These calculated values have been blurred a little, so none is exact.

Approximate r2SCAN | interstitial Br at the Si0.5Ge0.5/Ge(001) interface (areal density 0.78 × 10¹⁴ cm⁻²) (remark: the alloy is an ordered stand-in) | impurity energy at the interface relative to the Ge interior | about -0.17 eV
The approximate HSE06 functional places the ε(0/+1) − Ev for a vacancy of La next to interstitial H in rhombohedral LaAlO3 (R-3c) (remark: the host may rearrange around v_La–H_i(+1); the host may rearrange around v_La–H_i(0)) at about 0.83 eV.
Approximate r2SCAN predicts the impurity energy at the interface relative to the Ge interior for Bi incorporated on Ge or Si sites at the boundary between the Ge layer and the underlying Si(110) (areal density 0.8 × 10¹⁴ cm⁻²) to be 0.06 eV.
Here the ΔSBH for electrons for Ga for Ge in the film (site 15, with 6 Ti, 1 Ge and 1 Si as neighbours) at a contact of amorphous Ti0.50(Si,Ge)0.50 on Si0.5Ge0.5, wide sample 3 is given by approximate r2SCAN (VASP, relaxed) as about 0.02 eV.
Density functional theory with approximate HSE06 puts the pairing energy for neutral pair from neutral constituents (positive if bound) for Sn on Ga's site next to a vacancy of In in InGaZnO4 (P2/m, an ordered alloy) (remark: Sn_Ga–v_In(0) can rearrange into a lower defect; Sn_Ga–v_In can rearrange into a lower defect; the host may rearrange around v_In(0)) at 2.43 eV.
Note that the approximate r2SCAN lowest obtained energy ΔE_min at 3.93 Å defect spacing and charge -2, measured from the closest-pair configuration for the complex formed by Al incorporated on the Ge sublattice and N incorporated on the O sublattice in rutile GeO2 is about -0.84 eV.
When the complex formed by Hf incorporated on the Al sublattice and Zr incorporated on the Al sublattice in AlN is treated with approximate HSE06, the ε(0/+1) − Ev is 4.3 eV.
The approximate r2SCAN+rVV10 with HSE06 band edges number for the conduction band offset Ec(Mo0.5W0.5Te2) − Ec(MoSe2) of a Mo0.5W0.5Te2/molybdenum diselenide heterobilayer is -0.1 eV.
